Values estimated by a neural network (not first-principles results)

Calculations on BiCa$_6$Se$_2$F$_3$ (C2/m, monoclinic) with ML-r²SCAN+rVV10 yield an intraband plasma frequency of 2.16 eV. With ML-r²SCAN, we obtain for AlGaNi$_2$ (I4mm, tetragonal) an intraband plasma frequency of 6.39 eV. Calculations on YMg14Zr (P-6m2) with ML-r²SCAN yield an intraband plasma frequency of 3.42 eV. Calculations on Ti$_3$Al$_3$AsPd$_7$Pt (P$\bar{6}$2m, hexagonal) with ML-r²SCAN yield an intraband plasma frequency of 2.61 eV. With ML-r²SCAN+rVV10, we obtain for PtCeAs (P6$_3$/mmc, hexagonal) an intraband plasma frequency of 1.13 eV. With ML-r²SCAN, we obtain for Mo$_6$V$_3$Nb (P$\bar{1}$, triclinic) an intraband plasma frequency of 5.88 eV. Calculations on Sr2Si9Sn26IrPd6 (P21/c) with ML-r²SCAN yield an intraband plasma frequency of 2.43 eV. Calculations on Ru15RhSi16 (Fm-3m) with ML-r²SCAN yield an intraband plasma frequency of 5.02 eV. With ML-r²SCAN, we obtain for Zn$_3$AgPd (P2$_1$/m, monoclinic) an intraband plasma frequency of 6.91 eV. Calculations on Zn$_8$NbTiSc$_2$ (Cmm2, orthorhombic) with ML-r²SCAN yield an intraband plasma frequency of 2.89 eV. With ML-r²SCAN, we obtain for SrCaSbZn (Amm2, orthorhombic) an intraband plasma frequency of 2.39 eV. Calculations on CaY4Cu5 (P4/mmm) with ML-r²SCAN yield an intraband plasma frequency of 4.61 eV. With ML-r²SCAN, we obtain for AuCo$_3$GaTi$_{15}$Mg (Ima2, orthorhombic) an intraband plasma frequency of 1.52 eV. With ML-r²SCAN, we obtain for La5Zr4RuSe13 (R32) an intraband plasma frequency of 1.33 eV. With ML-r²SCAN+rVV10, we obtain for V$_2$Ra$_5$Ba$_5$As$_2$O$_3$ (P1, triclinic) an intraband plasma frequency of 0.81 eV. Calculations on ZrRuPdSn (F-43m) with ML-r²SCAN yield an intraband plasma frequency of 3.12 eV. Calculations on Tl$_2$PdEu (Cmcm, orthorhombic) with ML-r²SCAN yield an intraband plasma frequency of 3.89 eV. With ML-r²SCAN, we obtain for Al$_4$RhPt$_3$ (C2/m, monoclinic) an intraband plasma frequency of 5.66 eV. Calculations on RhSn$_3$NiInBa$_2$ (Fmmm, orthorhombic) with ML-r²SCAN yield an intraband plasma frequency of 2.89 eV. Calculations on Sc9In9Ga2Pt5 (Pmmm) with ML-r²SCAN yield an intraband plasma frequency of 3.16 eV. With ML-r²SCAN, we obtain for La3FeSn3 (C2/m) an intraband plasma frequency of 1.18 eV. Calculations on SnRuSc (Amm2, orthorhombic) with ML-r²SCAN yield an intraband plasma frequency of 2.37 eV. With ML-r²SCAN, from the Fermi surface, we obtain for GaPt$_4$Cu$_3$ (I4/mmm, tetragonal) an average plasma frequency ω$_p$ of 5.83 eV. With ML-r²SCAN, we obtain for ScCa$_2$GeN (P4/mmm, tetragonal) an intraband plasma frequency of 0.85 eV. Calculations on Pd$_{18}$Fe$_4$MgCa (P4/mmm, tetragonal) with ML-r²SCAN yield an intraband plasma frequency of 4.19 eV. Calculations on Mg$_2$Ca$_3$La$_2$ (C2/m, monoclinic) with ML-r²SCAN yield an intraband plasma frequency of 2.04 eV. Calculations on Pt$_6$Mn$_5$Cr (Cmmm, orthorhombic) with ML-r²SCAN yield an intraband plasma frequency of 3.41 eV. Calculations on Zn3Ni4Si4 (Immm) with ML-r²SCAN yield an intraband plasma frequency of 4.77 eV. With ML-r²SCAN, we obtain for Bi$_2$Ca (P$\bar{3}$m1, trigonal) an intraband plasma frequency of 4.07 eV. Calculations on Zn$_3$Ag$_4$CaSr$_2$ (P$\bar{4}$m2, tetragonal) with ML-r²SCAN yield an intraband plasma frequency of 4.51 eV. Calculations on Au$_5$Rh$_3$Pt$_2$Ag$_5$Ba$_{30}$ (P$\bar{3}$1c, trigonal) with ML-r²SCAN yield an intraband plasma frequency of 1.46 eV. With ML-r²SCAN, we obtain for Ir$_5$CuV$_2$ (Amm2, orthorhombic) an intraband plasma frequency of 3.73 eV.